Estimated by a model fitted to DFT

Crystal  System  Method  Remark  Transition level ε(+/0) measured from the VBM [eV]
hexagonal GaN  tellurium–zinc complex (TeN–ZnGa)  ML-predicted HSE06 hybrid DFT  shallow levels aren't counted  0.87